| crystal | space group | functional | remark | result |
|---|---|---|---|---|
| BaAg2SnSeTe3 | P1 | ML-HSE06 hybrid DFT | - | electronic permittivity 8 |
| monolayer h-BN on Sb(0001) | - | ML-r²SCAN+rVV10 with HSE06 band edges | this method failed a lab check | electron barrier 3.1 eV |
| NiSn(PO4)2 | P63/mmc | ML-r²SCAN+U | - | bulk modulus 121 GPa |
| VAg3I4O17 | Amm2 | ML-r2SCAN meta-GGA | without LO-TO splitting | highest zone-center phonon 848 cm⁻¹ |